# Predictions of a model fitted to DFT for known or invented materials (not first-principles results)

Compound & Symmetry & System & Theory & Result \\
\hline
AcCsTe$_2$ & #227 & temperature: 300 & ML-DFT-r2SCAN & average lattice thermal conductivity κ$_L$ at 300 K without isotope scattering (Boltzmann transport equation, r2SCAN) 1.66 W/mK \\
IrO$_{10}$Se$_2$Sn$_2$ & #156 & at T = 300 K & ML-DFT-r2SCAN & isotopically pure κ$_{ph}$ 4.2 W/mK \\